# Approximate values from a learned model for possibly hypothetical materials (not calculations)

Ca₅Mn₂Sb in I4/mcm, no. 140 was studied in ML-DFT-r2SCAN, where its bulk modulus equals 30.5 GPa.
Within ML-r2SCAN+rVV10, PmScSiO₅ in P2₁/c, no. 14 is found to have a bulk modulus of 148 GPa.